ML-PBE0 predicts that cesium neptunium oxide (Cs3NpO4) (#186) has a static k value of 10.